In place of calculations or measurements, all entries below give a machine-learned model's estimate of what the named method would yield. Some random noise has been added.

Within the ML-HSE06 approximation, the total binding energy for the As2V cluster in Ge (germanium) (remark: all defects neutral) takes the value 3.49 eV.
The ML-HSE06 binding energy (> 0 is attractive) for neutral defects for a Li–Mo defect pair (Li_Ge–Mo_i) in diamond-cubic germanium is 2.06 eV.
With ML-HSE06, the E_bind for neutral pair from neutral constituents (energy released on pairing) for a Sc–Sb defect pair (Sc(Ge)–Sb(Si)) in zinc-blende SiGe (an ordered alloy) is 1.75 eV.
Method: ML-HSE06; property: binding energy of the complex (neutral pair from neutral constituents, positive if bound); structure: bromine at a substitutional site neighboring sulfur at a substitutional site in diamond-cubic germanium; value: 2.4 eV.
ML-HSE06 | a pair made of a tin substitutional and the palladium interstitial in diamond cubic Si (Fd-3m) | binding energy (positive if they attract) (between neutral defects) | about 0.0 eV
Question: For the vacancy-dopant cluster B2V in diamond-cubic germanium (Fd-3m, cubic) after capturing the Nb_i defect (remark: all defects neutral), what is the interstitial-to-cluster binding energy in ML-HSE06? Answer: 4.64 eV.
The ML-HSE06 number for the stepwise interstitial binding energy of the Cu_i defect bound to a single B4V defect in Si (remark: all defects neutral) is about 1.92 eV.
The short answer is that the ML-HSE06 binding energy of the complex for neutral defects (positive means attraction) for interstitial vanadium next to interstitial Zn in diamond cubic Si (Fd-3m) is about 1.1 eV.
Q: What is the ML-HSE06 binding energy Eb (neutral pair from neutral constituents, > 0 is attractive) for the S_i–Cr_Si complex in zinc-blende SiGe (F-43m, cubic, an ordered alloy)? A: 1.6 eV.
